Properties predicted by machine learning for materials that may not exist.

## triclinic OsNb₈Mo₃O₃₂ (P1, triclinic)
ML-r2SCAN results
ionic permittivity: 32

## triclinic BeSi₂Sb₂ (P1̄, triclinic)
ML-r²SCAN+rVV10 shifted to the HSE06 gap results
refractive index at 589 nm (along c): 4.5

## orthorhombic VNi₂Cr₂ (Cmcm, orthorhombic)
ML-r2SCAN results
volume: 12 Å³ per atom

## trigonal PbNb₂O₆ (P3̄1m, trigonal)
ML-r²SCAN shifted to the HSE06 gap results
onset of direct absorption at 1 per μm: 3.8 eV

## Sr3Pt7Zn2 (R-3m)
ML-r2SCAN results
Debye temperature: 260 K

## tetragonal Cs₂Cu₂ZrS₄ (P4₂/mcm, tetragonal)
ML-r²SCAN+rVV10 shifted to the HSE06 gap results
estimated onset above band gap: 0.44 eV

## rhombohedral LaGa₂Te₄ (R3̄m, rhombohedral)
ML-r²SCAN+rVV10 results
net magnetic moment: 0.00 μB per atom

## (102) tetragonal La₉Sc₃Ag₂Bi₁₂Rh₁₄ surface (I4/mmm, tetragonal)
ML-r2SCAN results
tensile surface stress averaged over directions: 1.2 N/m

## tetragonal Nb₄NiGa (P4/mcc, tetragonal)
ML-r2SCAN results
interband ε2 (1 eV): 48

## monoclinic Ba₆Sc₄In₂Cu₃ (C2/m, monoclinic)
ML-r2SCAN results
interband ε2 (0.75 eV): 35

## NbPt12Al3 (P4/mmm)
ML-r2SCAN results
permittivity at 633 nm (ε2): 38

## monoclinic VPO₄ (C2/c, monoclinic)
ML-HSE06 results
volume: 11 Å³ per atom

## rhombohedral Hf₂AgZn₁₆ (R3m, rhombohedral)
ML-r2SCAN results
states at Fermi level with spin-orbit coupling: 0.21 per eV per atom

## orthorhombic Ga₅As₃Se₂O (Pmm2, orthorhombic)
ML-r2SCAN results
vibrational free energy (50 K): 36 meV/atom

## orthorhombic ZrMoO₄ (Cmc2₁, orthorhombic)
ML-r2SCAN results
net magnetic moment: 0.00 μB per atom

## tetragonal CuMg₄Ga₄ (I4/mmm, tetragonal)
ML-r2SCAN results
interband ε2 (2 eV): 23

## hexagonal WMnB₄ (P6̄m2, hexagonal)
ML-r2SCAN results
largest atomic moment: 2.1 μB

## BiAg5Sb (P4/mmm)
ML-r2SCAN results
interband ε2 (5 eV): 5.0

## Ti5Ni2Sr (I4/mcm)
ML-r2SCAN results
interband ε2 (1.25 eV): 31

## monoclinic TlSbP₂Se₆ (P2₁, monoclinic), P on the Sb site (PSb), under the most favorable growth conditions for the defect
ML-r²SCAN+rVV10 with HSE06 band edges results
remark: further charges may be stable
formation energy with Fermi level at valence band top (charge -1): 2.2 eV

## tetragonal K₆Ba₆Sc₅Cu₃P₁₂ (P4̄m2, tetragonal)
ML-r²SCAN with spin–orbit coupling results
valence spin splitting coefficient α: 0.073 eV Å

## Ca2Ta18Al3Cu2Bi5 (P321)
ML-r2SCAN results
interband ε2 (1.25 eV): 26

## Ta6NbMo2 (C2/m)
ML-r2SCAN results
permittivity at 633 nm (ε1): -1

## monoclinic MnIn₂(PO₄)₃ (C2/c, monoclinic)
ML-r²SCAN+U results
magnetisation: 0.17 T

## cubic MgNbNi₂ (Fm3̄m, cubic)
ML-r2SCAN results
reflectance (550 nm): 54 %

## monoclinic ZnMoO₄ (P2/c, monoclinic), O self-interstitial (Oᵢ), under the most favorable growth conditions for the defect
ML-r²SCAN with HSE06 band edges results
remark: further charges may be stable
formation energy with Fermi level at valence band top (charge 0): 3.3 eV

## monoclinic CaZn₃Te₄H₁₆S₆O₁₈ (C2/c, monoclinic)
ML-r²SCAN+rVV10 results
universal anisotropy index: 1.1

## monoclinic AgF₅ (P2₁, monoclinic)
ML-r²SCAN+U+rVV10 results
electron density of states mass: 3 m_e

## orthorhombic SrCa₂Ge₇Au₁₁ (Immm, orthorhombic)
ML-r2SCAN results
plasmonic quality −ε1/ε2 at 633 nm: 0.2

## orthorhombic CoNi₅Cu₆ (Immm, orthorhombic)
ML-r2SCAN results
volume: 11 Å³ per atom

## tetragonal V₃Zn₂In₆W (P4/mmm, tetragonal)
ML-r2SCAN results
interband ε2 (1 eV): 31

## orthorhombic YFeAg (Cmcm, orthorhombic)
ML-r2SCAN results
elastic constant (C66): 33 GPa